Estimated by a model fitted to DFT

{"compound": "Zr(0001) bonded to Ga2O3(010) (β-gallia type)", "method": "surrogate r²SCAN+rVV10", "remark": "this method failed a lab check: a work of adhesion's change between two substrates", "work of separation [J/m^2]": 4.22}
{"compound": "RbTmO2(10-14)/CuGaS2(110)", "method": "surrogate r²SCAN+rVV10", "work of separation [J/m^2]": 0.76}
{"compound": "Pt(111)/TiAl(110)", "method": "surrogate r²SCAN+rVV10", "work of separation [J/m^2]": 5.25}
{"compound": "Ti2C(100)/BaZrN2(001)", "method": "surrogate r²SCAN+rVV10", "remark": "this method failed a lab check: work of separation", "work of separation [J/m^2]": 1.52}